Th2Mg2Ge19Pd4 (space group P21) was studied in ML-HSE06, where its estimated energy gap including spin-orbit interaction equals 0.26 eV.
Within ML-r2SCAN, Sc3MgGaTe7 (space group P6_3, #173) (T = 300 K) is found to have a lattice contribution to the thermal diffusivity of 0.94 mm²/s.